At the ML-r2SCAN shifted to the HSE06 gap level, Na4 O16 Pu1 W4 (#88) shows a n_∞ of 1.82. At the ML-r2SCAN+rVV10 shifted to the HSE06 gap level, H2 Li1 P1 Se2 (#12) shows a n_∞ of 2.18. At the ML-r2SCAN+rVV10 shifted to the HSE06 gap level, Cs1 In4 Na3 Te8 (#124) shows a n_∞ of 2.72. At the ML-r2SCAN+rVV10 shifted to the HSE06 gap level, As16 Ca13 Ge1 In6 (#160) shows a n_∞ of 3.17. At the ML-r2SCAN+rVV10 shifted to the HSE06 gap level, Br2 Cd1 Cl2 K1 Tl1 (#5) shows a n_∞ of 1.85. According to ML-r2SCAN shifted to the HSE06 gap, Na2 O6 Sn1 Y2 (#148) has a n_∞ of 1.79. According to ML-r2SCAN shifted to the HSE06 gap, Fr3 Hf2 Na1 S6 (#12) has a n_∞ of 2.30. According to ML-r2SCAN shifted to the HSE06 gap, Gd1 O6 Sc3 (#166) has a n_∞ of 1.99. According to ML-r2SCAN shifted to the HSE06 gap, B1 K1 Se3 (#14) has a n_∞ of 2.27. According to ML-r2SCAN shifted to the HSE06 gap, Lu6 O23 Sr8 Te2 (#1) has a n_∞ of 1.89. At the ML-r2SCAN+U shifted to the HSE06 gap level, Cs7UV3Br21 (Cm) shows a n_∞ of 1.89. According to ML-r2SCAN+rVV10 shifted to the HSE06 gap, Cu3 K3 Se8 Ta2 (#15) has a n_∞ of 2.36.